At the ML-r2SCAN+SOC level, Na6CdBr2Cl6 (Fm-3m) shows a valence spin splitting coefficient α of 0.0000 eV Å.
According to ML-optB86b-vdW, Fe2IBrF2 (P4mm) has a predicted least direct gap of 1.01 eV.
According to ML-r2SCAN+rVV10, Ba4Hf2Zn2Te5Se5 (C2/c) (calculated at 300 K) has a lattice thermal diffusivity of 0.76 mm²/s.
According to ML-r2SCAN, Ba2Ca2Nb2S9 (Pbcn) has a birefringence of 0.062.
According to ML-HSE06, Zr3TiSb4O12N4 (P1) has a predicted band gap with spin-orbit coupling of 3.32 eV.
According to ML-r2SCAN, AgGa9 (P4/mmm) has an elastic constant (C66) of 8.7 GPa.
According to ML-r2SCAN with HSE06 band edges, a Nb substitutional on Cu in Cu2TiSnSe4 (I-4) (remark: further charges may be stable) has a transition level below conduction band (+1/0) of 0.46 eV.
According to ML-r2SCAN, ZrVPt14 (Cmmm) has a permittivity at 633 nm (ε2) of 30.5.
According to ML-r2SCAN+rVV10, AgIn3As2Se2 (P-4m2) has a vibrational free energy (100 K) of 16.5 meV/atom.
At the ML-r2SCAN+U+rVV10 level, C2H14F2Fe2N2O10Se2 (P-1) shows a Poisson ratio of 0.298.
At the ML-r2SCAN shifted to the HSE06 gap+SOC level, Ag2P4OsIO16 (R3) shows a refractive index at 589 nm (across c) of 2.12.
At the ML-r2SCAN+rVV10 and r2SCAN level, CaIn2Se4 (I-4) shows a highest polar longitudinal frequency of 250 cm-1.